Q: What does ML-r2SCAN0 give for Cd1 N3 O6 Tl1 in P-3m1?
A: The electronic permittivity is 2.8.

Task: estimate the ML-r2SCAN+U and HSE06 result for Ba4MnTiO8 in Cmmm.
Answer: electronic permittivity 4.7